Estimates, from a fitted model

For each compound: ML-estimated energy of formation [eV/atom]; ML-estimated volume per atom [Å^3]; ML-estimated thermal conductivity [W/(cm K)]; ML-estimated melting point [kelvins]
NiO₁₃S₆ is -1.2 14.67 0.0276 529
Y₅Rh₄ is -0.75 21.6 0.243 1454
HfGa2Pd4Pt is -0.8 15.18 0.124 1526
TiAs₆S₁₁ is -0.38 22.9 0.0116 667
Be₁₃Tm is -0.18 9.41 0.54 1907
Rb4PbCl6 is -1.9 33.9 0.00473 841
Na3N4 is -0.09 14.23 0.053 661
DyFe₃Cl₉ is -1.5 23.6 0.0109 853